The material of interest, NiN3, has an ML-estimated high-frequency relative permittivity of 5.5.